crystal & space group & case & functional & result \\
\hline
BiCo2Al & #225 & (110) facet & ML-RPBE & energy of nitrogen adsorption with the revised Perdew–Burke–Ernzerhof (RPBE) functional -0.30 eV \\
Zr14Sc7Zn6Fe3 & #162 & (2-1-11) facet & ML-RPBE & energy of oxygen adsorption with the revised Perdew–Burke–Ernzerhof (RPBE) functional -3.19 eV \\
Fe3Sr & Pm-3m & (111) surface & an ML model of the study of adsorption in HSE06+D4 (starting from r2SCAN's structures) & energy of adsorption of fluorine from D4-corrected HSE06 -2.38 eV \\
Hf3O4 & #4 & (010) facet & ML-RPBE & energy of hydrogen adsorption with the revised Perdew–Burke–Ernzerhof (RPBE) functional -0.88 eV \\
Sn3S & #82 & (110) facet & ML-DFT (r2SCAN) & ΔE_F* (r2SCAN) -0.66 eV \\
Mn7MgGe2 & #139 & (116) facet & ML-BEEF-vdW, on RPBE's structures & H adsorption energy (BEEF-vdW) -0.63 eV \\
Sb4Se3S3 & #26 & (010) facet & ML-RPBE & energy of hydrogen adsorption with the revised Perdew–Burke–Ernzerhof (RPBE) functional 0.72 eV \\
NiPt2Si6 & #164 & (0001) facet & ML-RPBE & energy of oxygen adsorption with the revised Perdew–Burke–Ernzerhof (RPBE) functional 0.18 eV \\
CrV7Si3BO16 & R3m & (01-18) surface & an ML model of the study of adsorption in HSE06+D4 (starting from r2SCAN's structures) & E_ads of OH (HSE06+D4) -1.83 eV \\
Ba2AlZn & #194 & (0001) facet & ML-RPBE & energy of hydrogen adsorption with the revised Perdew–Burke–Ernzerhof (RPBE) functional -0.41 eV \\
Hg2In2Te5 & C2 & (001) surface & an ML model of the study of adsorption in HSE06 (starting from r2SCAN's structures) & adsorption energy E_ads of CO calculated with the HSE06 hybrid functional -0.07 eV \\
Ti6Ga2N & #139 & (110) facet & ML-RPBE & ΔE_OH* (RPBE) -2.14 eV \\
Pd2SnSb & #129 & (102) facet & ML-RPBE & energy of nitrogen adsorption with the revised Perdew–Burke–Ernzerhof (RPBE) functional 1.72 eV \\
Th5N6 & #12 & (001) facet & an ML model of the study of adsorption in HSE06+D4 (starting from r2SCAN's structures) & E_ads of H2O (HSE06+D4) -1.08 eV \\
SrLa2TiCrC3 & #6 & (012) facet & ML-RPBE & energy of nitrogen adsorption with the revised Perdew–Burke–Ernzerhof (RPBE) functional -1.73 eV \\
Mg6BeCr3S10 & #160 & (11-20) facet & ML-RPBE & energy of hydrogen adsorption with the revised Perdew–Burke–Ernzerhof (RPBE) functional -0.05 eV \\
La2MoO6 & #165 & (11-21) facet & an ML model of the study of adsorption in HSE06+D4 (starting from r2SCAN's structures) & E_ads of OH (HSE06+D4) 1.31 eV \\
Ti3SiPo2O12 & #2 & (101) facet & ML-DFT (r2SCAN) & ΔE_C* (r2SCAN) 4.37 eV \\
NdZrTi & #189 & (11-21) facet & ML-RPBE & energy of oxygen adsorption with the revised Perdew–Burke–Ernzerhof (RPBE) functional -3.26 eV \\
Ca3Al2O6 & #139 & (001) facet & ML-RPBE & energy of hydrogen adsorption with the revised Perdew–Burke–Ernzerhof (RPBE) functional 1.24 eV \\
Na3Al16Ge2 & #65 & (010) facet & ML-RPBE & energy of chlorine adsorption with the revised Perdew–Burke–Ernzerhof (RPBE) functional -1.28 eV \\
Sc4Ni3Rh & #47 & (101) facet & an ML model of the study of adsorption in HSE06 (starting from r2SCAN's structures) & DFT-HSE06 adsorption energy of atomic hydrogen -0.90 eV \\
SnS2 & #205 & (100) facet & ML-RPBE & ΔE_OOH* (RPBE) 4.28 eV \\
Fe7Si2 & #164 & (01-11) facet & ML-RPBE & energy of hydrogen adsorption with the revised Perdew–Burke–Ernzerhof (RPBE) functional -0.59 eV \\